Machine-learning estimates for materials that may not exist (not calculations):

[ML-r2SCAN+rVV10] ZnMnCrS4 in Imma: direction-averaged coefficient of linear thermal expansion (CLTE) at room temperature = 8 ppm/°C
[ML-r2SCAN+rVV10] Ti3C2Cl2/BiOI monolayer contact: work per unit area to rigidly separate the interface = 0.2 J/m²
[ML-DFT (r2SCAN)] Sr3CaRh in Ima2: plasma frequency ω_p = 2.4 eV
[ML-DFT (r2SCAN)] CaGeN2 in Pna2_1: lattice contribution to the thermal conductivity at room temperature (directional average, single isotope per element, r2SCAN + BTE) = 10 W m-1 K-1
[ML-r2SCAN+rVV10] (01-18)-oriented CsAuBr2 surface in R-3m: surface energy σ = 0.2 J/m²
[ML-r2SCAN+rVV10] U2ZrTe4 in C2/m: heat of formation = -1.0 eV/atom
[ML-r2SCAN+rVV10] amorphous Zn32Mg31Se21S16 (remark: a learned potential made the glass): ΔE_f = -1.0 eV/atom
[ML-DFT (r2SCAN)] β-tungsten, dilute Bi solute: heat of solution ΔH_sol from the pure element = 3.9 eV
[an ML model of a dielectric-dependent hybrid + SOC] PbZr0.25Sn0.75O3/CaHf0.5Sn0.5O3 heterojunction grown on SrTiO3(001) (remark: this method failed a lab check): barrier height for electrons going from the first layer to the second layer = 2.4 eV
[ML-DFT (r2SCAN)] Zr3Ta2Ga3 in P63/mcm, (11-20) surface: surface energy σ = 2.3 J/m²
[ML-DFT (r2SCAN)] magnesium tellurite in Pnma: m_h* = 1.8 m_e
[ML-r2SCAN, quasi-harmonic to first order] CoTi4O8 in C2/m: α_V/3 at room temperature (r2SCAN) = 8 ppm/°C
[ML-DFT (r2SCAN)] YHf2Zn9Cr6Cu3 in Cmcm: heat of formation = -0.1 eV/atom
[ML-DFT (r2SCAN)] Pd6GaSn2 in P-62m: elastic shear modulus = 37 GPa
[ML-r2SCAN with HSE06 band edges] HfAl3 on an O-terminated diamond (110) substrate (remark: this method failed a lab check): electron barrier height = 3.0 eV
[ML-HSE06 + SOC] Al0.9375Ga0.0625As0.6875P0.3125/In0.1875Al0.1875Ga0.625P on InP(001) (remark: this method failed a lab check): barrier height for electrons going from the first layer to the second layer = 0.1 eV